Surrogate-model predictions

surrogate r2SCAN+rVV10 run on PdCoO2(01-15)/Ca2PI(0001) (remark: this method failed a lab check: work of separation) finished: work of separation W_sep = 0.7 J m⁻²
surrogate r2SCAN+rVV10 run on Fe(100)/YNi2(100) finished: work of separation W_sep = 3.5 J m⁻²
surrogate r2SCAN+rVV10 run on Y3Ge5(001)/In(110) finished: work of separation W_sep = 1.2 J m⁻²
surrogate r2SCAN+rVV10 run on TiTc(110)/Sb2Te(0001) finished: work of separation W_sep = 1.8 J m⁻²
surrogate r2SCAN+rVV10 run on V6Si5(110)/Rh(111) finished: work of separation W_sep = 5.3 J m⁻²
surrogate r2SCAN+rVV10 run on SmRh(100)/Al(111) finished: work of separation W_sep = 4.2 J m⁻²
surrogate r2SCAN+rVV10 run on TmIn3(100)/Cu3Au(100) finished: work of separation W_sep = 2.7 J m⁻²
surrogate r2SCAN+rVV10 run on Cd(0001) on Zr-ended Zr2SnC(0001) (211 MAX structure) (remark: this method has passed no lab check, and failed one on pairs that react) finished: work of separation W_sep = 2.7 J m⁻²
surrogate r2SCAN+rVV10 run on Si2CN4(100)/SrTe(100) finished: work of separation W_sep = 0.7 J m⁻²
surrogate r2SCAN+rVV10 run on V3Si(100)/LuMg(100) finished: work of separation W_sep = 3.1 J m⁻²
surrogate r2SCAN+rVV10 run on I222 Ag2BaSnS4(100) on R-3m Ge4As2Te7(0001) finished: work of separation W_sep = 0.3 J m⁻²
surrogate r2SCAN+rVV10 run on Pm-3m Sr3SnO(100) on P42/mnm MoO2(001) finished: work of separation W_sep = 2.5 J m⁻²